{"formula": "Rb3GeO", "sg": "P-1", "case": "(010) surface", "xc": "ML-r2SCAN meta-GGA", "γ_surf [J/m2]": 0.1}